Crystal & Space group & Method & Mean electron effective mass [m_e] \\
\hline
K$_2$W$_4$O$_{13}$ (potassium tetratungstate) & P-3m1 & ML-r²SCAN+rVV10 & 0.8 \\
Na$_4$Nb$_2$S$_{11}$ & C2 & ML-r2SCAN & 2.7 \\
Na$_2$TiFe$_3$F$_{12}$ & I-4 & ML-r²SCAN+U & 27 \\
Bi$_5$TiNbWO$_{15}$ & C2 & ML-r2SCAN & 1.5 \\
RbLa$_4$IrS$_2$O$_{16}$ & Fmm2 & ML-r2SCAN & 14 \\
KPF6 & R-3m & ML-r²SCAN+rVV10 & 0.6 \\
CeYGeBr2 & P3m1 & ML-r²SCAN+rVV10 & 0.4 \\
CsK$_2$Sr$_3$Rh$_3$Cl$_{18}$ & P1 & ML-r2SCAN & 5 \\